Approximate values: calculated results with some random noise added.

In approximate DFT-r2SCAN, the Eb for C(N)× + Si(Ga)• -> (C(N)-Si(Ga))• (positive means attraction) associated with C on N's site next to Si on Ga's site in wurtzite GaN (P63mc) is 0.45 eV.
Using approximate PBE0, we find that the Eb for La(Zr)′ + La(Zr)× -> (La(Zr)-La(Zr))′ (positive means attraction) for the La(Zr)–La(Zr) pair in zircon (ZrSiO₄) is about -0.22 eV.
As for the P(Si)–Al(Si) pair in elemental silicon (Si), the Eb for n-type limit, EF = Ec (positive means attraction) with approximate DFT-HSE06 comes out at about 0.77 eV.
The approximate PBE0 functional places the Eb for F(O)• + Y(Al)× -> (F(O)-Y(Al))• (positive means attraction) for the Y(Al)–F(O) pair in alpha-aluminum(III) oxide (#167) at 0.46 eV.
The approximate DFT-HSE06 value of the Eb for n-type limit, EF = Ec (positive means attraction) for the B(Si)–B(Si) pair in zinc-blende SiGe (#216, an ordered alloy) (remark: B_Si–B_Si(-2) can rearrange into a lower defect; B_Si(-1) can rearrange into a lower defect) is about -0.39 eV.
Property: Eb for EF = Ev + Eg/2 (positive means attraction); system: the O(P)–C(P) pair in indium monophosphide (InP); approximate DFT-HSE06 value: about 0.50 eV.
Within approximate PBE0, the Eb for F(O)× + V(O)× -> (F(O)-V(O))× (positive means attraction) for the V(O)–F(O) pair in quartz (silicon(IV) oxide) (#154) (remark: the host may rearrange around F_O(0)) comes to 0.69 eV.
Note that the approximate DFT-r2SCAN Eb for Al(Ga)× + V(Ga)′′ -> (Al(Ga)-V(Ga))′′ (positive means attraction) for the V(Ga)–Al(Ga) pair in indium gallium zinc oxide (InGaZnO₄) (#10, an ordered alloy) (remark: Al_Ga–v_Ga can rearrange into a lower defect; v_Ga(-2) can rearrange into a lower defect; v_Ga can rearrange into a lower defect) is 0.09 eV.
This section concerns the In(Sn)–F(O) pair in tetragonal tin(II) oxide, whose Eb for F(O)• + In(Sn)′ -> (F(O)-In(Sn))× (positive means attraction) in approximate DFT-HSE06 is 0.25 eV.
In the approximate DFT-HSE06 description of the Si(Hf)–Mg(Hf) pair in ferroelectric orthorhombic hafnium(IV) oxide, the Eb for Mg(Hf)′′ + Si(Hf)× -> (Mg(Hf)-Si(Hf))′′ (positive means attraction) is about 0.58 eV.
For a system consisting of Sn on Ga's site next to a vacancy of Ga in InGaZnO4 (P2/m, an ordered alloy) (remark: the host may rearrange around Sn_Ga–v_Ga(+1); the host may rearrange around v_Ga(0); v_Ga can rearrange into a lower defect), the approximate DFT-HSE06 Eb for Sn(Ga)• + V(Ga)× -> (Sn(Ga)-V(Ga))• (positive means attraction) is 0.02 eV.
For a vacancy of O next to interstitial H in cubic Sc2O3 (Ia-3), the Eb for V(O)•• + Hᵢ• -> (V(O)-Hᵢ)••• (positive means attraction) expected from approximate PBE0 is -0.5 eV.
Modelling the S(Ge)–Ga(Ge) pair in germanium (Ge) with approximate DFT-HSE06, one finds that the Eb for Ga(Ge)′ + S(Ge)× -> (Ga(Ge)-S(Ge))′ (positive means attraction) is 0.55 eV.
For the P(Te)–Al(Zn) pair in zinc telluride (ZnTe), the approximate DFT-HSE06 Eb for Al(Zn)• + P(Te)′ -> (Al(Zn)-P(Te))× (positive means attraction) is about 0.9 eV.
